Surrogate-model predictions

Calculations on Fd$\bar{3}$m MgSc$_{2}$S$_{4}$(110)/I$\bar{4}$2d ZnGeP$_{2}$(110) with surrogate r2SCAN+rVV10 yield a work of interfacial separation of 0.75 J m-2.